ML-HSE06 hybrid DFT predicts that Rb2Fr3IO6 (C2/m) has an estimated lowest direct bandgap of 3.2 eV. ML-r2SCAN shifted to the HSE06 gap + spin-orbit coupling predicts that Eu3AtH3Cl2 (P4) has an energy at which direct absorption first reaches 1 per micrometre of 2.2 eV. ML-r2SCAN meta-GGA gives Li18ZrAl3Pd2 (Amm2) an interband ε_2 at 0.5 eV of 90. ML-r2SCAN meta-GGA predicts that Rb5Sm3Nb12Si2O41 (C2) has a C12 of 61 GPa. ML-r2SCAN meta-GGA gives Y13Sb3S3N5 (P63/mcm) a S-wave velocity V_S of 3.3 km/s. ML-r2SCAN+rVV10 gives TaNbSn2Se2 (C2/m) an energy of cohesion of 5.1 eV atom⁻¹. ML-r2SCAN+rVV10 predicts that C4I9NaO7 (P-1) has an energy distance from the lowest conduction band to the next of 0.1 eV. ML-r2SCAN+U predicts that Gd2Be2FeSi2O10 (P21/c) (temp. 300 K) has a 90% thermal conductivity accumulation frequency of 219 cm^-1. ML-r2SCAN meta-GGA gives Y2IrGe2 (P4/mbm) an intensity reflection coefficient at 450 nm of 45 %. ML-r2SCAN meta-GGA gives a (001) slab of Sr3Ti2O7 (I4/mmm) a mean tensile surface stress (τ_11 + τ_22)/2 of 1.3 N/m. ML-r2SCAN+U predicts that Sr6V2FeBiO14 (I4mm) has a splitting between the lowest CB and the next like-spin CB of 0.1 eV. ML-r2SCAN meta-GGA gives Pd8GaSb2 (C2/m) an interband ε_2 at 2 eV of 17.